1. Li₃AlAs₂ [Ibam], at 300 K: ML-r2SCAN specific-heat-weighted anharmonic phonon linewidth in percent of frequency 5.06
2. AgNi₂F₅ [Cmcm], at 300 K: ML-r2SCAN specific-heat-weighted anharmonic phonon linewidth in percent of frequency 4.14
3. Cd₃S₂Se [Cc], at 300 K: ML-r2SCAN+rVV10 specific-heat-weighted anharmonic phonon linewidth in percent of frequency 1.77
4. BaCa₂S₃O₁₂ [Pnma], at 300 K: ML-r2SCAN specific-heat-weighted anharmonic phonon linewidth in percent of frequency 5.07
5. NbIn₄Te₆S₂ [Cmc2₁], at 300 K: ML-r2SCAN+rVV10 specific-heat-weighted anharmonic phonon linewidth in percent of frequency 1.90
6. MgGe2O5 [I41md], at 300 K: ML-r2SCAN specific-heat-weighted anharmonic phonon linewidth in percent of frequency 1.86
7. KNa3Bi12S20 [P-1], at 300 K: ML-r2SCAN+rVV10 specific-heat-weighted anharmonic phonon linewidth in percent of frequency 7.45
8. Sr₂(VO₄)Cl [Pbcm], at 300 K: ML-r2SCAN specific-heat-weighted anharmonic phonon linewidth in percent of frequency 2.52
9. N-phase sodium niobate, at 300 K: ML-r2SCAN specific-heat-weighted anharmonic phonon linewidth in percent of frequency 3.25
10. half-Heusler LiInSi, at 300 K: ML-r2SCAN specific-heat-weighted anharmonic phonon linewidth in percent of frequency 1.62
11. SrBi₂O₄ [C2/m], at 300 K: ML-r2SCAN+rVV10 specific-heat-weighted anharmonic phonon linewidth in percent of frequency 3.53
12. Y₂CoSbSe₆ [Cm], at 300 K: ML-r2SCAN+U specific-heat-weighted anharmonic phonon linewidth in percent of frequency 2.93
13. C₂₈H₁₈N₄O₈Zn₂ [P-1], at 300 K: ML-r2SCAN specific-heat-weighted anharmonic phonon linewidth in percent of frequency 4.16
14. Rb₂Be₃Se₄ [Ibam], at 300 K: ML-r2SCAN specific-heat-weighted anharmonic phonon linewidth in percent of frequency 1.71
15. BaFe₄Cu₂F₁₉ [P6₃mc], at 300 K: ML-r2SCAN+U specific-heat-weighted anharmonic phonon linewidth in percent of frequency 3.36
16. Ca₂OS [I-42d], at 300 K: ML-r2SCAN specific-heat-weighted anharmonic phonon linewidth in percent of frequency 1.57
17. Cs₆InAs₃ [P2₁/m], at 300 K: ML-r2SCAN+rVV10 specific-heat-weighted anharmonic phonon linewidth in percent of frequency 5.01
18. La₂ZnO₄ [P2₁/c], at 300 K: ML-r2SCAN specific-heat-weighted anharmonic phonon linewidth in percent of frequency 4.25
19. GeP₂Se₆ [R3], at 300 K: ML-r2SCAN+rVV10 specific-heat-weighted anharmonic phonon linewidth in percent of frequency 1.73
20. AgWVO₆ [P-31c], at 300 K: ML-r2SCAN specific-heat-weighted anharmonic phonon linewidth in percent of frequency 5.32
21. CaNbP₅Rh₂O₁₉ [P-1], at 300 K: ML-r2SCAN specific-heat-weighted anharmonic phonon linewidth in percent of frequency 2.85
22. Ca₃V₂CuO₉ [P2₁/c], at 300 K: ML-r2SCAN specific-heat-weighted anharmonic phonon linewidth in percent of frequency 3.57
23. MgAg₂Sn₁₂GeTe₇Se₉ [P-1], at 300 K: ML-r2SCAN+rVV10 specific-heat-weighted anharmonic phonon linewidth in percent of frequency 6.37
24. AuSe₂O₅ [C2/c], at 300 K: ML-r2SCAN+rVV10 specific-heat-weighted anharmonic phonon linewidth in percent of frequency 2.29